compound  symmetry  theory  plasma energy [eV]
Ti6IrSn2  C2/m  ML-r2SCAN  2.16
Sr2LaMg2Ag2  R-3m, no. 166  ML-r2SCAN  3.12
Sr2Pd4Sb3P  P-4m2, no. 115  ML-r2SCAN  4.02
Co7Ni14Te2Au  C2, no. 5  ML-r2SCAN  3.47
Cu6NiRh  P-6m2, no. 187  ML-r2SCAN  4.58
Y6Mn3Fe3B7  P6/mmm, no. 191  ML-r2SCAN  1.80
Y2Ir6Ge3  P-62m, no. 189  ML-r2SCAN  2.58
CdTeSe4  P2/m, no. 10  ML-r2SCAN+rVV10  1.50